These calculated values have been blurred a little, so none is exact

Crystal; Case; Theory; E(+2/+1) − E_VBM [eV]
polar orthorhombic HfO2; substitutional carbon on the oxygen sublattice; approximate HSE06; 3.16